Properties predicted by machine learning for possibly hypothetical materials

[ML-r2SCAN] Pr3WO6(BO3) in P63, Pr and W on each other's sites, charge: 0: E_f (close antisite pair) = 4.94 eV
[ML-r²SCAN+rVV10] Pr3SiBr5 in C2/m, (31-2) surface: surface energy per unit area = 0.30 J/m²
[ML-r²SCAN+rVV10 with HSE06 band edges] TaNi3(010) [Pmmn] on a MgSiN2(100) [Pna2_1] substrate (remark: this method failed a lab check): electron barrier height = 2.96 eV
[ML-r2SCAN] ScLiSeS in Cmm2, at 300 K: monoisotopic lattice thermal conductivity = 5.3 W/m-K
[ML-r²SCAN+rVV10] MoC(10-11) [P-6m2] on a C(110) [Fd-3m] substrate, fit 3 (remark: this method failed a lab check): ideal work of separation (W_sep) = 4.60 J/m²
[ML-r2SCAN] Ca2Ge5N8 in No. 9: κ_L (avg., isotopically pure, 300 K, r2SCAN-BTE) = 4.0 W/m-K
[ML-r²SCAN+U+rVV10 and HSE06] Nb3P2Br9 in P63/mmc: electronic part of the relative permittivity (ε_el) = 5.28
[ML-r2SCAN] Y2InAs in P63/mmc, neutral In vacancy, In-rich: formation energy E_f = 1.83 eV
[ML-r2SCAN] NdHoB2N4 in No. 155, temperature: 300: κ_L (avg., isotopically pure, 300 K, r2SCAN-BTE) = 3.7 W/m-K
[ML-r²SCAN+rVV10] C6H11BrO2 in No. 14: formation enthalpy = -0.30 eV/atom
[ML-r2SCAN] Mn3Al9Zn13In4 in I-43m, (110) surface: workfunction = 4.25 eV
[ML-r²SCAN+rVV10 with HSE06 band edges] CdP2(010) [Pna2_1] with an YFeO3(110) [Pnma] overlayer: VBO (YFeO3 relative to CdP2) = -2.06 eV
[ML-r²SCAN+rVV10] a-Ca0.63Al0.3Sc0.07OxNy (N/(N+O) = 0.06) (remark: a learned potential made the glass): elastic modulus (E) = 88 GPa
[ML-r²SCAN+rVV10] CaSnTeS in Pnma, Ca and Sn on each other's sites, charge: 0: E_f (close antisite pair) = 0.46 eV
[ML-r2SCAN] Hf in No. 194, Ru at infinite dilution: solution energy relative to the elemental solute = 0.50 eV
[ML-r2SCAN] Sm4NbNi3PRh6 in I4/mmm: bulk modulus K = 146 GPa
[ML-r²SCAN with HSE06 band edges] CaSiO3 in No. 14, carbon interstitial (C_i), at the chemical potential limit most favorable to the defect (remark: further charges may be stable): defect formation energy at mid-gap = 4.44 eV
[ML-r²SCAN+rVV10] KLaGeSe4 in No. 4, neutral selenium vacancy (V_Se), μ_Se at the Se-rich limit: formation energy E_f = 1.59 eV
[ML-HSE06 with spin–orbit coupling] InxGa1−xAs (x = 0.375)/AlAs1−xSbx (x = 0.3125) heterojunction on a (001) InSb substrate (remark: this method failed a lab check): VBO (In0.375Ga0.625As relative to AlAs0.6875Sb0.3125) = 0.22 eV
[ML-r2SCAN] BiGa2OF7 in Imm2: electronic part of the relative permittivity (ε_el) = 2.61
[ML-r2SCAN] Sc15In32GaO72 in No. 143: effective mass of a hole (m*_h) = 8.0 mₑ
[ML-r2SCAN] AlN(000-1) covered by ZrCr2: interfacial energy = 1.74 J/m²
[ML-r²SCAN+rVV10] Al5BiP4 in No. 9: formation enthalpy = -0.54 eV/atom
[ML-HSE06 with spin–orbit coupling] Hg0.1875Zn0.8125S0.8125Te0.1875/HgxZn1−xS (x = 0.5) heterojunction on a (001) ZnS substrate (remark: this method failed a lab check): VBO (Hg0.1875Zn0.8125S0.8125Te0.1875 relative to Hg0.5Zn0.5S) = 0.38 eV